Ta5Al2C3 in R-3m; ML-r2SCAN; estimated E_gap with SO coupling 0.00 eV
Zn2Pt3O8 in C2/m; ML-HSE06; estimated E_gap with SO coupling 2.81 eV